These calculated values have been blurred a little, so none is exact.

The entry for the (B_Si–Fe_i) defect complex in diamond cubic elemental silicon records the approximate DFT-HSE06 association energy (neutral pair from neutral constituents, positive means attraction) as 1.3 eV.
With exchange and correlation described by approximate DFT-HSE06, the association energy (neutral pair from neutral constituents, positive means attraction) for the (Be_Ga–Ga_Sb) defect complex in zincblende gallium(III) antimonide (remark: Ga_Sb(0) may not be converged) is 0.3 eV.
If approximate DFT-HSE06 is used for the (Vac_W–Vac_W) defect complex in 2H-tungsten(IV) selenide, the resulting association energy (neutral pair from neutral constituents, positive means attraction) is about 2.22 eV.
The short answer is that the approximate DFT-HSE06 association energy (neutral pair from neutral constituents, positive means attraction) for the (N_O–Vac_O) defect complex in rutile tin(IV) oxide (P42/mnm) is about 0.86 eV.
For the (Ti_Hf–Li_i) defect complex in monoclinic hafnium(IV) oxide (P21/c), the association energy (neutral pair from neutral constituents, positive means attraction) at the approximate DFT-HSE06 level of theory is 2.53 eV.
With the approximate DFT-HSE06 functional, the association energy (neutral pair from neutral constituents, positive means attraction) for the (Al_Zn–Vac_Zn) defect complex in InGaZnO4 (indium gallium zinc oxide) (P2/m, alloy with ordered site occupancy) (remark: the host may rearrange around v_Zn(0)) works out to 1.82 eV.
Method: approximate DFT-HSE06; property: association energy (neutral pair from neutral constituents, positive means attraction); structure: the (Be_C–C_i) defect complex in C (carbon) (Fd-3m) (remark: Be_C–C_i(0) has rearranged away from the named sites); value: about 6.13 eV.
[approximate DFT-HSE06] The association energy (neutral pair from neutral constituents, positive means attraction) for the (Be_In–N_P) defect complex in ZB indium monophosphide is -0.3 eV.
As for the (Ca_Ga–S_N) defect complex in wurtzite gallium mononitride (P63mc), the association energy (neutral pair from neutral constituents, positive means attraction) with approximate DFT-HSE06 comes out at about 3.1 eV.
The approximate DFT-HSE06 association energy (neutral pair from neutral constituents, positive means attraction) for the (Be_In–Zn_In) defect complex in zincblende indium monophosphide (F-43m) (remark: the host may rearrange around Be_In–Zn_In(0)) is 0.6 eV.
The predicted association energy (neutral pair from neutral constituents, positive means attraction) for the (Si_As–Zn_Ga) defect complex in zincblende gallium monoarsenide, using approximate DFT-HSE06, is about -0.35 eV.
The table lists the approximate DFT-HSE06 association energy (neutral pair from neutral constituents, positive means attraction) for the (Bi_Si–Se_Si) defect complex in diamond cubic elemental silicon as 1.23 eV.
Evaluating the association energy (neutral pair from neutral constituents, positive means attraction) for the (Mg_In–N_O) defect complex in bixbyite diindium trioxide (Ia-3) with approximate DFT-HSE06 gives about 1.7 eV.
The approximate DFT-HSE06 data give the association energy (neutral pair from neutral constituents, positive means attraction) for Ga on In's site next to a vacancy of In in bixbyite In2O3 (Ia-3) as 0.41 eV.
For a system consisting of the (P_Te–H_i) defect complex in ZnTe (zinc telluride) (F-43m), the approximate DFT-HSE06 association energy (neutral pair from neutral constituents, positive means attraction) is about 3.64 eV.
